ML-r2SCAN+rVV10 gives the LiLu2Te4(10-11) surface (R-3m) an electron work function of 5.36 eV. ML-r²SCAN gives the Zn2TiSn(210) surface (Fm-3m) an electron work function of 4.26 eV. ML-GGA-PBEsol predicts that the (10-13) surface of La3CSb (P63/mmc) has an electron work function of 2.75 eV. ML-r²SCAN gives the (001) surface of Zr4FeZn3 (Pmm2) an electron work function of 3.57 eV. ML-r2SCAN+rVV10 gives the (11-20) surface of CsTi3Bi3 (P63/m) an electron work function of 3.64 eV. ML-r²SCAN predicts that the Zr5Co6Si6(321) surface (Im-3m) has an electron work function of 3.97 eV. ML-r²SCAN predicts that the Zr3CBi(010) surface (Cmmm) has an electron work function of 4.16 eV. ML-r²SCAN predicts that the (210) surface of TaAlSn (Pnma) has an electron work function of 4.34 eV. ML-r²SCAN gives the (112) surface of Ti3FeNi2 (P4/mmm) an electron work function of 3.96 eV. ML-GGA-PBEsol predicts that the Ag3PdGaO4(11-1) surface (C2/m) has an electron work function of 5.40 eV. ML-r²SCAN predicts that the (11-22) surface of Hf7N (P63/mmc) has an electron work function of 3.75 eV. ML-r2SCAN+rVV10 gives the AgGe2As3(11-1) surface (Cc) an electron work function of 4.84 eV.